A fitted model's guesses for real and hypothetical materials (not calculations).

crystal	space group	theory	remark	result
(1 0 1) Ag2BaSe2 surface	I4/mmm, tetragonal	ML-r2SCAN+rVV10	-	ionization potential (IP) 4.75 eV
amorphous HfO2-doped ZrO2 (9 mol% HfO2)	-	ML-r2SCAN+rVV10	a learned potential made the glass	Young's modulus 142 GPa